Predictions of a model fitted to DFT for known or invented materials.

PdS (001)/ScSi (001) interface; ML-r2SCAN+rVV10 (remark: this method failed a lab check); ideal work of separation (W$_{sep}$): 2.4 J m⁻²
Pt (110)/Au (110) interface; ML-r2SCAN+rVV10 (remark: this method failed a lab check); ideal work of separation (W$_{sep}$): 3.4 J m⁻²
Pnnm InS(101) on Imm2 Cu2SnTe3(101); ML-r2SCAN+rVV10 (remark: this method failed a lab check); ideal work of separation (W$_{sep}$): 0.6 J m⁻²
YN (100)/RbO (011) interface; ML-r2SCAN+rVV10 (remark: this method failed a lab check); ideal work of separation (W$_{sep}$): 0.3 J m⁻²
ScNiSb (100)/SrHCl (001) interface; ML-r2SCAN+rVV10 (remark: this method failed a lab check); ideal work of separation (W$_{sep}$): 0.7 J m⁻²
Y$_2$BiO$_2$ (001)/CaP (10$\bar{1}$0) interface; ML-r2SCAN+rVV10 (remark: this method failed a lab check); ideal work of separation (W$_{sep}$): 1.8 J m⁻²
Co$_2$Si (101)/cubic GaN (110) interface; ML-r2SCAN+rVV10 (remark: this method failed a lab check); ideal work of separation (W$_{sep}$): 2.6 J m⁻²
Fm-3m ScS(100) on Ia-3 Sc2O3(100); ML-r2SCAN+rVV10 (remark: this method failed a lab check); ideal work of separation (W$_{sep}$): 1.2 J m⁻²
NdSe (100)/Li$_3$TaO$_4$ (001) interface; ML-r2SCAN+rVV10 (remark: this method failed a lab check); ideal work of separation (W$_{sep}$): 0.8 J m⁻²
TaSi$_2$ (0001)/YOF (0001) interface; ML-r2SCAN+rVV10 (remark: this method failed a lab check); ideal work of separation (W$_{sep}$): 0.6 J m⁻²
RbCaF$_3$ (110)/trigonal SiO$_2$ (01$\bar{1}$1) interface; ML-r2SCAN+rVV10 (remark: this method failed a lab check); ideal work of separation (W$_{sep}$): 1.6 J m⁻²
ZnGa$_2$O$_4$ (111)/Ga$_4$GeO$_8$ (20$\bar{1}$) interface; ML-r2SCAN+rVV10 (remark: this method failed a lab check); ideal work of separation (W$_{sep}$): 1.0 J m⁻²
Sb (0001)/NaInS$_2$ (10$\bar{1}$4) interface, fit 2; ML-r2SCAN+rVV10 (remark: this method failed a lab check); ideal work of separation (W$_{sep}$): 0.3 J m⁻²
P42/mnm MoO2(100) on C2/m TaSb2(10-1), fit 3; ML-r2SCAN+rVV10 (remark: this method failed a lab check); ideal work of separation (W$_{sep}$): 0.6 J m⁻²
Pd$_7$Se$_2$ (100)/PdSi (101) interface; ML-r2SCAN+rVV10 (remark: this method failed a lab check); ideal work of separation (W$_{sep}$): 3.0 J m⁻²
CaH$_2$ (001)/Sb$_2$Te$_2$Se (0001) interface; ML-r2SCAN+rVV10 (remark: this method failed a lab check); ideal work of separation (W$_{sep}$): 0.3 J m⁻²
Ga (111)/RuP$_2$ (010) interface; ML-r2SCAN+rVV10 (remark: this method failed a lab check); ideal work of separation (W$_{sep}$): 1.8 J m⁻²
F-43m CuI(110) on Pmc21 AlInN2(010) [wurtzite (10-10)]; ML-r2SCAN+rVV10 (remark: this method failed a lab check); ideal work of separation (W$_{sep}$): 1.0 J m⁻²
I4/mmm Bi2O2Te(103) on P42/mnm MgF2(100); ML-r2SCAN+rVV10 (remark: this method failed a lab check); ideal work of separation (W$_{sep}$): 0.4 J m⁻²
Co$_2$FeAl (110)/NbAs$_2$ (20$\bar{1}$) interface; ML-r2SCAN+rVV10 (remark: this method failed a lab check); ideal work of separation (W$_{sep}$): 3.0 J m⁻²
TiB$_2$ (0001)/Rb$_3$Sb (110) (Fm$\bar{3}$m) interface, fit 2; ML-r2SCAN+rVV10 (remark: this method failed a lab check); ideal work of separation (W$_{sep}$): 1.7 J m⁻²
Sc$_3$InN (110)/YPo (100) interface; ML-r2SCAN+rVV10 (remark: this method failed a lab check); ideal work of separation (W$_{sep}$): 1.4 J m⁻²
P-6m2 WN(0001) on I-42d MgSiAs2(101); ML-r2SCAN+rVV10 (remark: this method failed a lab check); ideal work of separation (W$_{sep}$): 3.1 J m⁻²
P41212 TeO2(110) on R-3m MoB2(01-12); ML-r2SCAN+rVV10 (remark: this method failed a lab check); ideal work of separation (W$_{sep}$): 2.3 J m⁻²
TiSi$_2$ (021) (Cmcm)/Nb$_3$Au (110) interface; ML-r2SCAN+rVV10 (remark: this method failed a lab check); ideal work of separation (W$_{sep}$): 4.4 J m⁻²
LaCu$_2$ (0001)/ZnGa$_2$O$_4$ (100) interface; ML-r2SCAN+rVV10 (remark: this method failed a lab check); ideal work of separation (W$_{sep}$): 3.2 J m⁻²
Ni$_2$Si (100)/hexagonal BN (0001) interface, fit 2; ML-r2SCAN+rVV10 (remark: this method failed a lab check); ideal work of separation (W$_{sep}$): 0.6 J m⁻²
Ca (111)/InNbO$_4$ (010) interface; ML-r2SCAN+rVV10 (remark: this method failed a lab check); ideal work of separation (W$_{sep}$): 2.6 J m⁻²
Ni$_3$P (101)/GaS (0001) interface; ML-r2SCAN+rVV10 (remark: this method failed a lab check); ideal work of separation (W$_{sep}$): 0.8 J m⁻²
SrSn$_2$As$_2$ (0001)/NdZn (111) interface; ML-r2SCAN+rVV10 (remark: this method failed a lab check); ideal work of separation (W$_{sep}$): 1.7 J m⁻²
FeB (001)/GeS (001) interface, fit 3; ML-r2SCAN+rVV10 (remark: this method failed a lab check); ideal work of separation (W$_{sep}$): 1.4 J m⁻²
ZrTe$_2$ (0001)/ZrN (100) interface; ML-r2SCAN+rVV10 (remark: this method failed a lab check); ideal work of separation (W$_{sep}$): 1.3 J m⁻²